Machine-learning estimates (not first-principles results):

At the ML-r2SCAN level, Sc3Ba4O10 (I4/mmm, tetragonal) shows an average phonon frequency of 249 cm⁻¹. According to ML-r2SCAN+rVV10, NaH11N4 (P-3m1, trigonal) has an average phonon frequency of 1122 cm⁻¹. At the ML-r2SCAN level, CaSi2O5 (C2/c, monoclinic) shows an average phonon frequency of 504 cm⁻¹. According to ML-r2SCAN, NaYMgWO6 (P21) has an average phonon frequency of 362 cm⁻¹. At the ML-r2SCAN level, Na2SrP4O12 (P4/nbm, tetragonal) shows an average phonon frequency of 492 cm⁻¹. At the ML-r2SCAN level, MgTa2Cd3Sn2Pt4 (P4/mbm) shows an average phonon frequency of 130 cm⁻¹. At the ML-r2SCAN level, Sn2Sr15GeP6 (P1, triclinic) shows an average phonon frequency of 125 cm⁻¹. At the ML-r2SCAN level, ScAgBa4O6 (Cm, monoclinic) shows an average phonon frequency of 224 cm⁻¹. At the ML-r2SCAN+rVV10 level, Sr3AsP (Pnma, orthorhombic) shows an average phonon frequency of 130 cm⁻¹. According to ML-r2SCAN, PdTiHf3N2 (Pm-3m, cubic) has an average phonon frequency of 251 cm⁻¹. At the ML-r2SCAN level, Co14Nb9Zr3 (R-3m, rhombohedral) shows an average phonon frequency of 178 cm⁻¹. According to ML-r2SCAN+rVV10, ordered Mg0.25Hg0.75Se (P-43m, cubic) has an average phonon frequency of 123 cm⁻¹. According to ML-r2SCAN, Na6Mn2Nb6PdO21 (R3m) has an average phonon frequency of 321 cm⁻¹. At the ML-r2SCAN+rVV10 level, HfPF (Pmmn, orthorhombic) shows an average phonon frequency of 241 cm⁻¹. According to ML-r2SCAN, CoMn2Ge3O9 (P-31m, trigonal) has an average phonon frequency of 383 cm⁻¹. According to ML-r2SCAN, Sr6YScB6O18 (R-3, rhombohedral) has an average phonon frequency of 469 cm⁻¹. At the ML-r2SCAN level, UPO4F (P21/c, monoclinic) shows an average phonon frequency of 430 cm⁻¹. According to ML-r2SCAN+rVV10, Mg2CdTeS2 (Cmc21) has an average phonon frequency of 195 cm⁻¹. According to ML-r2SCAN, Ce(CH3SN)2(HCS2)3 (C2, monoclinic) has an average phonon frequency of 846 cm⁻¹. At the ML-r2SCAN level, AgMg2ScS4 (I-42m) shows an average phonon frequency of 217 cm⁻¹. At the ML-r2SCAN level, Ta4C5 (I4/m) shows an average phonon frequency of 406 cm⁻¹. At the ML-r2SCAN level, LiCu2BiS4 (I-42m) shows an average phonon frequency of 196 cm⁻¹. According to ML-r2SCAN, ZnMgSr2F8 (Pmmm, orthorhombic) has an average phonon frequency of 245 cm⁻¹. At the ML-r2SCAN level, CdBe2Ba4As2O12 (P21, monoclinic) shows an average phonon frequency of 359 cm⁻¹.